compound, functional, interface energy [J/m²]
PtBi/ZnS(110) contact, ML-r²SCAN, 0.82
HfSi2/CdTe(001) contact, ML-r²SCAN, 0.32
RuSb/AlP(001) contact, ML-r²SCAN, 0.88
NiSb2/CdSe(000-1) contact, ML-r²SCAN, 0.71
Y on F-terminated diamond(001), ML-r²SCAN, -3.67
Sc3Si5/Ga2AsP(001) contact, ML-r²SCAN, 0.15
TiP/AlGaN2(0001) contact, ML-r²SCAN, 0.27
Ni3Sn4/BP(001) contact, ML-r²SCAN, 1.15
"V3B2/Si(001) contact, with Pt segregated at the interface", ML-r²SCAN, 0.99
NiAl/InAlAs2(001) contact, ML-r²SCAN, 1.30
Au/InGaAs2(001) contact, ML-r²SCAN, 0.50
IrSn2/GaSb(110) contact, ML-r²SCAN, 0.71
MgEr/AlGaN2(0001) contact, ML-r²SCAN, -0.84
In/CdTe(001) contact, ML-r²SCAN, 0.08
Sc5Sn3 on AlGaN2(000-1), ML-r²SCAN, -0.21
NbGa3/GaN(000-1) contact, ML-r²SCAN, 1.16